Q: What does ML-r2SCAN give for crystalline Ni3Pt on amorphous HfO2 with 2 O/nm² between them (remark: a learned potential made the glass)?
A: The work of adhesion W_ad for rigid separation is 1.9 J/m2.

Task: estimate the ML-r2SCAN result for a crystalline VWN₂/amorphous Al₂O₃ gate stack, interfacial oxygen 2 nm⁻² (remark: a learned potential made the glass).
Answer: work of adhesion W_ad for rigid separation 2.4 J/m2

Task: estimate the ML-r2SCAN result for Pb3Be on amorphous Al2O3 (remark: a learned potential made the glass).
Answer: work of adhesion W_ad for rigid separation 0.6 J/m2

Task: estimate the ML-r2SCAN result for a Zr₃Ru/amorphous Al₂O₃ gate stack (remark: a learned potential made the glass).
Answer: work of adhesion W_ad for rigid separation 3.4 J/m2

Task: estimate the ML-r2SCAN result for crystalline Ga3Hf on amorphous HfO2 with 2 O/nm² between them (remark: a learned potential made the glass).
Answer: work of adhesion W_ad for rigid separation 2.7 J/m2

Q: What does ML-r2SCAN give for a CrIr/amorphous Al₂O₃ gate stack (remark: a learned potential made the glass)?
A: The work of adhesion W_ad for rigid separation is 2.1 J/m2.

Task: estimate the ML-r2SCAN result for crystalline Ni3Al on amorphous Al2O3 (remark: a learned potential made the glass).
Answer: work of adhesion W_ad for rigid separation 1.5 J/m2

Q: What does ML-r2SCAN give for a crystalline Lu₃HfN₄/amorphous HfO₂ gate stack, interfacial oxygen 2 nm⁻² (remark: a learned potential made the glass)?
A: The work of adhesion W_ad for rigid separation is 4.3 J/m2.

Q: What does ML-r2SCAN give for a largely disordered PbTa/amorphous Al₂O₃ gate stack (remark: a learned potential made the glass)?
A: The work of adhesion W_ad for rigid separation is 0.6 J/m2.

Task: estimate the ML-r2SCAN result for an Al₃Ta/amorphous SiO₂ gate stack (remark: a learned potential made the glass).
Answer: work of adhesion W_ad for rigid separation 0.8 J/m2

Q: What does ML-r2SCAN give for Y3Os on amorphous Al2O3 (remark: a learned potential made the glass)?
A: The work of adhesion W_ad for rigid separation is 3.2 J/m2.

Q: What does ML-r2SCAN give for a Zr₃Mn/amorphous ZrO₂ gate stack (remark: a learned potential made the glass)?
A: The work of adhesion W_ad for rigid separation is 4.0 J/m2.

Q: What does ML-r2SCAN give for a Mo₃Ca/amorphous SiO₂ gate stack (remark: a learned potential made the glass)?
A: The work of adhesion W_ad for rigid separation is 2.3 J/m2.

Q: What does ML-r2SCAN give for Mn3Si on amorphous HfO2 (remark: a learned potential made the glass)?
A: The work of adhesion W_ad for rigid separation is 2.1 J/m2.

Task: estimate the ML-r2SCAN result for Cu3Ga on amorphous Al2O3 with 7 O/nm² between them (remark: a learned potential made the glass).
Answer: work of adhesion W_ad for rigid separation 2.8 J/m2

Task: estimate the ML-r2SCAN result for a crystalline MoZrN₂/amorphous SiO₂ gate stack (remark: a learned potential made the glass).
Answer: work of adhesion W_ad for rigid separation 1.4 J/m2

Task: estimate the ML-r2SCAN result for a Re₃Pb/amorphous SiO₂ gate stack (remark: a learned potential made the glass).
Answer: work of adhesion W_ad for rigid separation 0.1 J/m2

Q: What does ML-r2SCAN give for a TcTa/amorphous ZrO₂ gate stack (remark: a learned potential made the glass)?
A: The work of adhesion W_ad for rigid separation is 3.3 J/m2.

Task: estimate the ML-r2SCAN result for ScMo on amorphous ZrO2 (remark: a learned potential made the glass).
Answer: work of adhesion W_ad for rigid separation 4.3 J/m2

Q: What does ML-r2SCAN give for a crystalline Ir₃Ni/amorphous ZrO₂ gate stack, interfacial oxygen 2 nm⁻² (remark: a learned potential made the glass)?
A: The work of adhesion W_ad for rigid separation is 1.8 J/m2.

Task: estimate the ML-r2SCAN result for crystalline MoWN2 on amorphous SiO2 (remark: a learned potential made the glass).
Answer: work of adhesion W_ad for rigid separation 1.1 J/m2

Q: What does ML-r2SCAN give for a crystalline ZrC/amorphous Al₂O₃ gate stack (remark: a learned potential made the glass)?
A: The work of adhesion W_ad for rigid separation is 1.6 J/m2.

Q: What does ML-r2SCAN give for Mo3Tl on amorphous ZrO2 (remark: a learned potential made the glass)?
A: The work of adhesion W_ad for rigid separation is 1.0 J/m2.

Task: estimate the ML-r2SCAN result for crystalline AlW on amorphous ZrO2 with 7 O/nm² between them (remark: a learned potential made the glass).
Answer: work of adhesion W_ad for rigid separation 3.1 J/m2